# Values estimated by a neural network for possibly hypothetical materials (not calculations)

[ML-HSE06+SOC] InP/In₀.₈₁₂₅Ga₀.₁₈₇₅P heterostructure, (001) orientation, at the in-plane lattice constant of GaAs (remark: this method failed a lab check): CBM of the second layer relative to the first layer = 0.08 eV